## K3GdFeF12 in C2, (001) surface, from the bulk band edges
ML-HSE06 hybrid DFT results
ionization energy: 9.31 eV

## ordered AlSb0.75As0.25 in No. 215, (210) facet, from the bulk band edges
ML-HSE06 hybrid DFT results
ionization energy: 5.20 eV

## NbAlZnF9 in P4212, (100) surface, from the bulk band edges
ML-HSE06 hybrid DFT results
ionization energy: 7.39 eV

## Cs4La3YO8 in R-3m, (10-14) surface, from the bulk band edges
ML-r2SCAN meta-GGA results
ionization energy: 3.23 eV

## CaAg2Cl6 in P-1, (011) surface, from the bulk band edges
ML-r2SCAN+rVV10 results
ionization energy: 7.50 eV

## CO3Sr in No. 167, (01-12) facet, from the bulk band edges
ML-HSE06 hybrid DFT results
ionization energy: 7.19 eV

## Bi2O10S3 in No. 15, (011) facet, from the bulk band edges
ML-r2SCAN meta-GGA results
ionization energy: 7.55 eV

## ordered ZnSe0.875S0.125 in No. 2, (100) facet, from the bulk band edges
ML-r2SCAN+rVV10 results
ionization energy: 5.99 eV

## AsBa2HoO6 in No. 225, (111) facet, from the bulk band edges
ML-HSE06 hybrid DFT results
remark: 4f levels left out
ionization energy: 4.08 eV

## Ba3O9Ru2Y in No. 194, (10-10) facet, from the bulk band edges
ML-r2SCAN meta-GGA results
ionization energy: 2.28 eV

## AuNSSi in No. 15, (131) facet, from the bulk band edges
ML-HSE06 hybrid DFT results
ionization energy: 6.17 eV

## SiO2 in P6222, (11-20) surface, from the bulk band edges
ML-r2SCAN meta-GGA results
ionization energy: 8.68 eV

## As2Mg2O7 in No. 2, (010) facet, from the bulk band edges
ML-HSE06 hybrid DFT results
ionization energy: 8.76 eV

## ILuO in No. 64, (001) facet, from the bulk band edges
ML-r2SCAN meta-GGA results
ionization energy: 6.37 eV

## Ge2O3(SO4) in Pmn21, (010) surface, from the bulk band edges
ML-r2SCAN meta-GGA results
ionization energy: 9.49 eV

## La2Se3 in No. 12, (201) facet, from the bulk band edges
ML-r2SCAN+rVV10 results
ionization energy: 5.78 eV